Estimates from a network trained on simulations for possibly hypothetical materials (not first-principles results)

formula, space group, case, functional, remark, result
C2/m NbSb2(001) on P21/c ZrO2(110), -, -, ML-r2SCAN+rVV10 with HSE06 band edges, this method failed a lab check, φBn 1.09 eV
MgSnP2, Pna21, Sn on Mg's site, ML-r2SCAN with HSE06 band edges, further charges may be stable, donor level (+1/0) above Ev 1.52 eV
Ti₆₄Al₂₅Zr₁₁ glass (at.%), -, -, ML-r2SCAN, a learned potential made the glass, ΔE_form -0.11 eV per atom
amorphous (Ta₂O₅)₀.₃₅(SiO₂)₀.₄₇₆(TiO₂)₀.₁₂₆(Y₂O₃)₀.₀₄₉, -, -, ML-r2SCAN, a learned potential made the glass, energy of formation per atom -2.99 eV per atom